Machine-learning estimates, not calculations

Task: estimate the surrogate r2SCAN+rVV10 result for the ScRh3(111)/Cs2GeF6(111) interface (remark: this method failed a lab check: work of separation).
Answer: separation work 0.5 J/m^2

Task: estimate the surrogate r2SCAN+rVV10 result for the HfRu(100)/LaBr3(11-20) interface (remark: this method failed a lab check: work of separation).
Answer: separation work 0.9 J/m^2

Q: What does surrogate r2SCAN+rVV10 give for the Ta6S(10-1)/CsAuCl3(112) interface (remark: this method failed a lab check: work of separation)?
A: The separation work is 2.4 J/m^2.

Q: What does surrogate r2SCAN+rVV10 give for the NiSb2(101)/Li2AgSb(100) interface (remark: this method failed a lab check: work of separation)?
A: The separation work is 1 J/m^2.

Task: estimate the surrogate r2SCAN+rVV10 result for Fd-3m ZrMo2(100) on Pm-3m ScRh3(110).
Answer: separation work 5.2 J/m^2

Task: estimate the surrogate r2SCAN+rVV10 result for the Na2S(111)/rhombohedral Al2O3(01-12) interface.
Answer: separation work 0.5 J/m^2

Task: estimate the surrogate r2SCAN+rVV10 result for the CuAl(11-2)/AuZn(110) interface.
Answer: separation work 2.4 J/m^2

Task: estimate the surrogate r2SCAN+rVV10 result for the PdSi(101)/As2Te3(100) interface (remark: this method failed a lab check: work of separation).
Answer: separation work 0.7 J/m^2

Task: estimate the surrogate r2SCAN+rVV10 result for Pnma NiSi(001) on Fm-3m Co2MnGa(110).
Answer: separation work 3.5 J/m^2

Task: estimate the surrogate r2SCAN+rVV10 result for the Bi2O2Te(103)/Tb2O2Te(103) interface.
Answer: separation work 1.3 J/m^2

Task: estimate the surrogate r2SCAN+rVV10 result for the Ti2N(110)/LuVO4(100) interface (remark: this method failed a lab check: work of separation).
Answer: separation work 2.9 J/m^2

Task: estimate the surrogate r2SCAN+rVV10 result for the Nb5B6(010)/Cu2ZnSiS4(110) interface (remark: this method failed a lab check: work of separation).
Answer: separation work 2.2 J/m^2